{"formula": "Ba₆IrN", "sg": "No. 12", "xc": "ML-GGA-PBEsol", "resistivity at 300 K [μΩ cm]": 84}
{"formula": "LiBa₃GeS₄I₃", "sg": "No. 173", "case": "(213̄1) face", "xc": "ML-r²SCAN", "surface energy [J/m²]": 0.36}